# Learned estimates of DFT results for known or invented materials (not first-principles results)

BaLi2SnTeSe3 in P1 by ML-r²SCAN+rVV10 => modulus of rigidity 14.2 GPa
YAlFe2Po2O12 in P-4 by ML-r²SCAN+U => mh 6.2 mₑ
Ba2LiCu6Ni in Cmcm by ML-r2SCAN => incompressibility 54 GPa
a-Al2O3 covered by BaPb by ML-r2SCAN (remark: a learned potential made the glass; this method failed a lab check) => effective work function (EWF) 3.28 eV
Mo(110)/single-layer MoSe2 by ML-r²SCAN+rVV10 with HSE06 band edges (remark: this method failed a lab check) => φBn 0.76 eV
InGaTe3 in Cc, (33-1) slab, from the bulk band edges by ML-r²SCAN+rVV10 => ionisation energy 5.21 eV
TiAs2 in C2/m by ML-r2SCAN => incompressibility 108 GPa
amorphous Co0.79Si0.06B0.15 by ML-r2SCAN (remark: a learned potential made the glass) => density 8.23 g cm⁻³